Machine-learning estimates, not calculations

ML-estimated DFT-HSE06 run on hafnium zirconium oxide (HfZrO4) [Pc, #7], B–B complex (B_{Hf}–B_{Zr}), atomically ordered alloy (remark: shallow levels aren't counted) finished: E(0/+) - E_VBM = 1.02 eV
ML-estimated DFT-HSE06 run on 4H-CSi, W–vacancy pair moving on the Si sublattice, doubly negative finished: migration barrier = 4.08 eV
ML-estimated DFT-HSE06 run on ferroelectric orthorhombic HfO2, N–Co complex (N_{O}–Co_{i}) finished: binding energy Eb (N_{O}^3+ + Co_{i}^3+ -> (N_{O}-Co_{i})^6+, positive if bound) = -0.85 eV
estimated DFT-r2SCAN run on YOF [R-3m], Sn migration by the interstitial mechanism, rhombohedral, charge 0 finished: migration barrier = 1.49 eV
ML-predicted DFT-HSE06 run on m-O2Zr, Be–F complex (Be_{Zr}–F_{O}) (remark: shallow levels aren't counted) finished: E(-/+) - E_VBM = 1.18 eV
ML-predicted DFT-HSE06 run on α-quartz SiO2 [P3221], As on O's site next to Hf on Si's site finished: binding energy Eb (As_{O}^3+ + Hf_{Si}^0 + h⁺ -> (As_{O}-Hf_{Si})^4+, positive if bound) = 3.16 eV
ML-predicted DFT-HSE06 run on alpha-Al2O3 [R-3c, #167], Zr–Cu complex (Zr_{Al}–Cu_{i}) finished: binding energy Eb (neutral pair from neutral constituents, positive if bound) = 2.14 eV
estimated DFT-HSE06 run on bulk 2H-MoS2, F_{i} diffusion, singly positive finished: migration barrier = 1.64 eV
estimated DFT-HSE06 run on diamond-cubic Ge, Sn–Mn complex (Sn_{Ge}–Mn_{i}) finished: binding energy Eb (neutral pair from neutral constituents, positive if bound) = 0.07 eV
estimated DFT-HSE06 run on β-Ga2O3 [C2/m, #12], As–Ni complex (As_{Ga}–Ni_{i}) finished: binding energy Eb (As_{Ga}^0 + Ni_{i}^0 -> (As_{Ga}-Ni_{i})^0, positive if bound) = 0.54 eV
estimated DFT-HSE06 run on wurtzite GaN, As–N complex (As_{N}–N_{Ga}) (remark: shallow levels aren't counted) finished: E_CBM - E(0/+) = 1.54 eV
ML-estimated DFT-HSE06 run on WS2 [P63/mmc], Si migration by the interstitial mechanism, bulk 2H, charge 0 finished: migration barrier = 0.91 eV
surrogate DFT-HSE06 run on zinc-blende GaP [F-43m, #216], O–Li complex (O_{P}–Li_{i}) finished: binding energy Eb (EF = Ev + Eg/2, positive if bound) = 0.41 eV
estimated DFT-r2SCAN run on diamond-cubic C, Fe_{i} diffusion, doubly positive finished: migration barrier = 2.09 eV
ML-estimated DFT-HSE06 run on β-N4Si3, Y–vacancy complex (Y_{Si}–V_{N}) (remark: shallow levels aren't counted) finished: E(3-/2-) - E_VBM = 5.76 eV
ML-DFT-HSE06 run on GaSb-I, Ta–N complex (Ta_{Ga}–N_{i}) finished: binding energy Eb (Ta_{Ga}^0 + N_{i}^- -> (Ta_{Ga}-N_{i})^-, positive if bound) = 0.32 eV
ML-predicted DFT-HSE06 run on diamond cubic Si [Fd-3m], P on Si's site next to interstitial Cu (remark: shallow levels aren't counted) finished: E(0/+) - E_VBM = 0.74 eV
ML-DFT-HSE06 run on rutile SnO2 [P42/mnm], Sb on Sn's site next to interstitial Fe finished: binding energy Eb (neutral pair from neutral constituents, positive if bound) = 0.05 eV
ML-DFT-HSE06 run on rhombohedral AlLaO3, Sb_{i} diffusion, singly negative finished: migration barrier = 0.84 eV
estimated DFT-HSE06 run on wurtzite BeO [P63mc, #186], B–B complex (B_{Be}–B_{Be}) (remark: shallow levels aren't counted) finished: E(2-/0) - E_VBM = 7.71 eV
estimated DFT-HSE06 run on cubic CeO2, Sc–H complex (Sc_{Ce}–H_{i}) (remark: shallow levels aren't counted) finished: E(0/+) - E_VBM = 0.68 eV
surrogate DFT-HSE06 run on CuAu-I ordered As2GaIn, Cd–N complex (Cd_{In}–N_{As}), atomically ordered alloy finished: binding energy Eb (Cd_{In}^- + N_{As}^0 -> (Cd_{In}-N_{As})^-, positive if bound) = 0.16 eV
ML-DFT-HSE06 run on c-BN, Ga–Mg complex (Ga_{N}–Mg_{B}) finished: binding energy Eb (neutral pair from neutral constituents, positive if bound) = 3.02 eV
ML-DFT-HSE06 run on calcium fluoride (CaF2) [Fm-3m, #225], Be–S complex (Be_{Ca}–S_{F}) finished: binding energy Eb (neutral pair from neutral constituents, positive if bound) = 1.61 eV